These calculated values have been blurred a little, so none is exact.

Property: segregation energy per defect; system: a Σ19(116) grain boundary in Cu with C in hole 1 and C for its roomy atom; approximate r2SCAN (VASP, on a learned potential's structure, mesh ang: 24) value: -1.6 eV.
According to approximate HSE, the migration barrier (in all three dimensions) for P$_{\mathrm{i}}$ migration in ordered zinc-blende Si$_{0.5}$Ge$_{0.5}$ (-1 charge state) equals 0.66 eV.
System: the interface of β-Al$_{0.5}$In$_{0.25}$Ga$_{1.25}$O$_{3}$ with β-(In$_{0.125}$Ga$_{0.875}$)$_{2}$O$_{3}$ on β-Ga$_{2}$O$_{3}$(001); functional: approximate dielectric-dependent hybrid with spin–orbit coupling; electron barrier from the first layer into the second: -0.13 eV.
If approximate r²SCAN is used for diffusion of the Cl$_{\mathrm{O}}$-V$_{\mathrm{O}}$ complex in zircon-type ZrSiO$_{4}$ (+1 charge state) (remark: At the highest saddle the closed shell isn't the lowest electronic state), the resulting top of the highest hop in which the guest moves is about 4.07 eV.
The approximate r²SCAN prediction for the segregation energy per defect of the Σ3 twist (110) copper grain boundary with an impurity O atom occupying interstice 1 is -0.6 eV.
Density functional theory with approximate PBE0 puts the metastable transition level above valence band (-2/-3) for Mg on the Hf site complexed with C on the O site in baddeleyite-type HfO$_{2}$ at 3.74 eV.
System: diffusion of the Ru$_{\mathrm{Ni}}$-V$_{\mathrm{Ni}}$ complex in fcc Ni; functional: approximate r²SCAN; activation energy of diffusion: 2.9 eV.
According to approximate r²SCAN, the free energy of segregation to grain boundaries for Cd in W at 550 K equals about -1.46 eV.
The transition level below conduction band (0/-1) obtained with approximate HSE for a substitutional Pt atom complexed with a substitutional Ga atom in diamond cubic Si is 0.58 eV.
The table lists the approximate r²SCAN segregation energy (from the interior of InP) for N in place of As or P at the interface of In0.5Ga0.5As on InP(001) (1.43×10¹⁴ per cm²) as 0.02 eV.
Turning to BiTeBr on PbI2 (remark: this method failed a lab check: barrier for holes), the approximate r2SCAN+rVV10 with HSE06 band edges hole barrier from the lower sheet into the upper amounts to 0.25 eV.
Approximate HSE predicts the binding energy (positive if they attract) (Fermi level at the conduction band's bottom) for Al on Ti's site next to Nb on Ti's site in anatase TiO2 (I41/amd) to be about -0.18 eV.
For diffusion of the Si$_{\mathrm{Cu}}$-V$_{\mathrm{Cu}}$ complex in fcc Cu, the activation energy of diffusion at the approximate r²SCAN level of theory is about 1.61 eV.
Going by approximate HSE, the segregation energy (from the interior of GaN) for boron substituted for aluminum or gallium at the interface between Al$_{0.25}$Ga$_{0.75}$N and the GaN(0001) substrate (sheet concentration of 2.85×10¹⁴ atoms/cm²) should be -0.03 eV.
The approximate HSE result for the metastable transition level below conduction band (+4/+3) of Sn on the Hf site complexed with N on the O site in monoclinic HfO$_{2}$ is 4.42 eV.
With the approximate r2SCAN+rVV10 functional, the unrelaxed work of separation for 1L GaTe in contact with ZrTe$_{2}$ works out to 0.47 J/m².
The table lists the approximate r²SCAN segregation energy per defect for a (20$\bar{2}$1) GB in Ru with O inserted in interstice 3 as about -1.42 eV.
Applied to P on the Te site complexed with P on the Te site in ZnTe (F$\bar{4}$3m, #216), approximate HSE gives the binding energy (positive if they attract) (P_Te(-1) + P_Te(-1) → P_Te–P_Te(-2)) as about -0.3 eV.
